# Predictions of a model fitted to DFT for materials that may not exist (not calculations)

ML-r²SCAN run on erbium copper germanide (ErCuGe₂) (P4/nmm, tetragonal), (110)-oriented surface finished: surface energy = 1.21 J/m2
ML-r2SCAN+rVV10 run on (110) CF₃ surface (P2₁3, cubic) finished: surface energy = 0.09 J/m2
ML-PBEsol run on TlO (Fm-3m), (111) surface finished: surface energy = 0.31 J/m2
ML-r2SCAN+rVV10 run on (011) Sr₂SiSe₄ surface (P2₁/m, monoclinic) finished: surface energy = 0.40 J/m2
ML-r2SCAN+rVV10 run on Sc5BeSi4 (P4/m), (201) surface finished: surface energy = 1.68 J/m2
ML-r2SCAN+rVV10 run on titanium nitride (Ti₃N) (R3̄c, rhombohedral), (101̄7)-oriented surface finished: surface energy = 2.63 J/m2
ML-r²SCAN run on NaZn (Fd-3m), (110) surface finished: surface energy = 0.47 J/m2
ML-r²SCAN run on nickel titanium silicide (Ni₁₄TiSi) (I4/mmm, tetragonal), (111)-oriented surface finished: surface energy = 2.33 J/m2
ML-r2SCAN+rVV10 run on CaSbF5 (Cmcm), (011) surface finished: surface energy = 0.45 J/m2
ML-r²SCAN run on yttrium manganese silicide (YMnSi₂) (Cmcm, orthorhombic), (100)-oriented surface finished: surface energy = 1.46 J/m2
ML-r2SCAN+rVV10 run on (001) Cs₃KTl₂In₆Bi₈ surface (Cm, monoclinic) finished: surface energy = 0.32 J/m2
ML-r²SCAN run on Ca2Ti5CuTe10S3 (Cmcm), (021) surface finished: surface energy = 0.23 J/m2